Estimated by a model fitted to DFT

{"formula": "CdTe", "sg": "F-43m", "case": "Sc_Cd with a neighbouring V_Cd in the -1 charge state, zinc-blende", "xc": "surrogate r2SCAN", "migration barrier [eV]": 1.15}
{"formula": "SnO", "case": "interstitial In atom in the +1 charge state, tetragonal", "xc": "surrogate HSE06", "diffusion barrier [eV]": 0.72}
{"formula": "SiC", "case": "diffusing Ti interstitials in charge state +1, 4H", "xc": "surrogate r2SCAN", "diffusion barrier [eV]": 3.03}
{"formula": "ZrO2", "sg": "P42/nmc", "case": "+3 state of interstitial Sc atoms, tetragonal", "xc": "estimated r2SCAN", "migration energy [eV]": 2.34}
{"formula": "Co", "sg": "P63/mmc", "case": "P hopping via vacancies, hcp, on Co's site, paired with a vacancy of Co", "xc": "ML-r2SCAN", "hopping barrier for long-range diffusion [eV]": 0.82}
{"formula": "α-Al2O3", "case": "P_O bound to a nearest-neighbour O vacancy in charge state +3", "xc": "ML-predicted r2SCAN", "migration barrier [eV]": 2.31}
{"formula": "Y3Al5O12", "sg": "Ia-3d", "case": "diffusing Br interstitials with charge -1, garnet", "xc": "ML-r2SCAN", "hopping barrier for long-range diffusion [eV]": 1.02}
{"formula": "SiO2", "sg": "P3221", "case": "0 state of Al_i, α-quartz", "xc": "ML-predicted r2SCAN", "energy barrier for diffusion (excluding formation) [eV]": 0.92}
{"formula": "β-Ga2O3", "case": "Mo_Ga + V_Ga complex in charge state -3", "xc": "ML-estimated HSE06", "migration barrier [eV]": 2.51}
{"formula": "HfO2", "sg": "P21/c", "case": "Sc interstitial in the +1 charge state, monoclinic", "xc": "ML-estimated HSE06", "kinetic barrier to long-range diffusion [eV]": 2.55}
{"formula": "Ge", "sg": "Fd-3m", "case": "Pd hopping via vacancies, diamond-cubic, on Ge's site, paired with a vacancy of Ge, charge +1", "xc": "ML-predicted r2SCAN", "hopping barrier for long-range diffusion [eV]": 0.88}
{"formula": "Cu2O", "case": "Mo_int [+2], cuprite", "xc": "ML-predicted r2SCAN", "diffusion barrier [eV]": 0.87}
{"formula": "rock-salt ZrN", "case": "Mn_N bound to a nearest-neighbour N vacancy", "xc": "ML-predicted r2SCAN", "kinetic barrier to long-range diffusion [eV]": 3.68}
{"formula": "YF3", "case": "interstitial Sb atoms, q = -1, orthorhombic", "xc": "ML-r2SCAN", "migration barrier [eV]": 0.63}
{"formula": "AlN", "case": "N-site Se with an adjacent N vacancy with charge +2, wurtzite", "xc": "surrogate r2SCAN", "long-range migration barrier [eV]": 4.8}
{"formula": "bixbyite Sc2O3", "case": "Br(i)(+1)", "xc": "ML-estimated r2SCAN", "activation energy for migration [eV]": 1.41}
{"formula": "LaAlO3", "sg": "R-3c", "case": "Fe_int carrying total charge +2, rhombohedral", "xc": "estimated r2SCAN", "energy barrier for diffusion (excluding formation) [eV]": 1.85}
{"formula": "GaAs", "sg": "F-43m", "case": "I in interstitial configuration carrying total charge +1, zinc-blende", "xc": "ML-HSE06", "migration barrier [eV]": 1.19}
{"formula": "ZnSe", "sg": "F-43m", "case": "iodine migration by the interstitial mechanism, zinc-blende, charge +1", "xc": "ML-r2SCAN", "migration energy [eV]": 0.78}
{"formula": "GaP", "sg": "F-43m", "case": "Zr on interstitial sites in the +4 charge state, zinc-blende", "xc": "ML-r2SCAN", "migration barrier [eV]": 2.17}
{"formula": "C", "sg": "Fd-3m", "case": "interstitial Pd diffusion, diamond-cubic, charge +2", "xc": "ML-r2SCAN", "migration enthalpy [eV]": 3.44}
{"formula": "hexagonal La2O3", "case": "Ba_La bound to a nearest-neighbour La vacancy in charge state -4", "xc": "surrogate r2SCAN", "kinetic barrier to long-range diffusion [eV]": 1.89}
{"formula": "bixbyite In2O3", "case": "+6 state of interstitially diffusing W", "xc": "estimated HSE06", "activation energy for migration [eV]": 1.78}
{"formula": "wurtzite ZnO", "case": "+3 state of interstitial Y", "xc": "ML-predicted r2SCAN", "diffusion barrier [eV]": 1.04}
{"formula": "CaF2", "case": "In interstitial carrying total charge +1, fluorite-type", "xc": "estimated HSE06", "migration enthalpy [eV]": 1.1}
{"formula": "InP", "sg": "F-43m", "case": "interstitial vanadium diffusion, zinc-blende, singly positive", "xc": "estimated DFT-r2SCAN", "migration barrier [eV]": 1.02}
{"formula": "zinc-blende GaSb", "case": "Si_Ga-V_Ga pair, q = -2", "xc": "estimated HSE06", "migration barrier [eV]": 1.97}
{"formula": "TiO2", "sg": "P42/mnm", "case": "interstitial As diffusion, rutile, charge +3", "xc": "ML-estimated HSE06", "hopping barrier for long-range diffusion [eV]": 1.37}
{"formula": "rocksalt TiC", "case": "titanium-vacancy-assisted migration of titanium-site vanadium", "xc": "ML-estimated r²SCAN", "migration barrier [eV]": 5.21}
{"formula": "Y2O3", "case": "interstitially diffusing Co with charge 0, bixbyite", "xc": "ML-HSE06", "diffusion barrier [eV]": 0.93}
{"formula": "GeO2", "sg": "P3121", "case": "S atom at an interstitial site in the -2 charge state, α-quartz", "xc": "ML-r2SCAN", "migration barrier [eV]": 0.53}
{"formula": "YOF", "sg": "R-3m", "case": "interstitial Ti atom carrying total charge +2, rhombohedral", "xc": "ML-estimated HSE06", "migration enthalpy [eV]": 2}